Formula, Space group, Theory, Vibrational free energy at 200 K [meV atom⁻¹]
triclinic calcium gold fluoride CaAu2F6, "P-1, No. 2", ML-r2SCAN+rVV10, 25.4
monoclinic Lu2O2(CO3), "C2/c, No. 15", ML-r2SCAN, 75.8